| Crystal | Space group | Functional | Electron effective mass m* [m0] |
|---|---|---|---|
| ordered Cs0.5Li0.5BeI3 | No. 1 | ML-r2SCAN+rVV10 | 0.92 |
| Ba3Bi2TeO9 | P-3c1 | ML-DFT-r2SCAN | 0.55 |
| AlFeHfIr | No. 216 | ML-DFT-r2SCAN | 0.87 |
| ordered Ba0.25Sr0.75GaAg3Se4 | No. 12 | ML-r2SCAN+rVV10 | 0.193 |
| C13H16Bi4O2 | No. 2 | ML-r2SCAN+rVV10 | 1.82 |
| Cd2In2O5 | No. 10 | ML-DFT-r2SCAN | 0.173 |
| Br6CeK2Rb | No. 14 | ML-r2SCAN+U+rVV10 | 48 |
| K2LiSe4Ta | No. 70 | ML-r2SCAN+rVV10 | 1.53 |
| BaGeSiS4 | P21/m | ML-r2SCAN+rVV10 | 0.80 |
| ordered Sr0.75Ca0.25Zr0.5Ti0.5O3 | No. 2 | ML-DFT-r2SCAN | 0.80 |
| C14H14N2NiO5Se2 | No. 2 | ML-r2SCAN+rVV10 | 5.3 |
| AlCa2O6W | No. 14 | ML-r2SCAN+U | 2.20 |
| InPS10W3 | No. 82 | ML-DFT-r2SCAN | 1.23 |
| Ag2Sn2Te3 | Cm | ML-r2SCAN+rVV10 | 0.249 |
| O3PbSe | No. 62 | ML-DFT-r2SCAN | 0.85 |
| RbLaSi2Te2O12 | P312 | ML-r2SCAN+rVV10 | 0.68 |
| RbScS2 | R-3m | ML-r2SCAN+rVV10, without spin-orbit coupling, over all directions | 0.68 |
| BO6Y3 | No. 36 | ML-DFT-r2SCAN | 1.33 |
| CsKGeBr4 | I4mm | ML-r2SCAN+rVV10 | 0.255 |
| Li2SnGeBr6 | R3 | ML-r2SCAN+rVV10 | 1.13 |
| HgLa2Se4 | Pnma | ML-r2SCAN+rVV10 | 0.55 |
| C11H19ClCo2Pd | No. 2 | ML-r2SCAN+rVV10 | 10.9 |
| Fe2Ge2O7 | No. 12 | ML-r2SCAN, without spin-orbit coupling, over all directions | 14.6 |
| BH4O4TaTi | No. 166 | ML-r2SCAN, without spin-orbit coupling, over all directions | 1.26 |
| ordered LiTa0.25Nb0.75O3 | No. 146 | ML-DFT-r2SCAN | 2.59 |
| C10H23NOFe | No. 2 | ML-r2SCAN+rVV10 | 10.3 |
| O8SrV2Zr | No. 164 | ML-DFT-r2SCAN | 1.32 |
| BaBeGeO4 | I-4 | ML-DFT-r2SCAN | 0.49 |
| weberite-type AlF7Na2Ni | - | ML-r2SCAN+U | 9.1 |
| Bi3S6Sc4Se18Y9 | No. 8 | ML-DFT-r2SCAN | 0.95 |
| LiMg9O20Rb9 | No. 142 | ML-DFT-r2SCAN | 1.77 |
| O4Sc2Zn spinel | - | ML-r2SCAN+rVV10 | 0.50 |